Q: What does ML-r2SCAN give for Al3Ga12Nb2Pd4Rh3 (No. 156)?
A: The bare plasma frequency ωpl is 3.7 eV.

Q: What does ML-r2SCAN give for FeNb3Te6 (P6322)?
A: The bare plasma frequency ωpl is 1.5 eV.

Task: estimate the ML-r2SCAN result for Mn7Pd6Sc3Si6V2 (No. 1).
Answer: bare plasma frequency ωpl 1.8 eV

Q: What does ML-r2SCAN give for Cu7GeIr8Zr16 (No. 148)?
A: The bare plasma frequency ωpl is 2.0 eV.